Estimates, from a fitted model

For each compound: ML-estimated dielectric constant; ML-estimated band-gap energy [eV]
BaCaSc4O8, 19.8 5.42
CdPbO3, 14.8 1.95
Sr3.96Ba0.04Ge3O10, 9.7 4.85
La2K2I2O9, 11.0 3.97
ErBa4B3Se10, 11.5 2.33
lithium zinc titanium sulfide Li2ZnTiS4, 8.6 2.35
Ni4Te6H2S2O23 (space group C2/c), 10.3 3.67
Sc0.99Eu0.01PO4, 10.2 7.06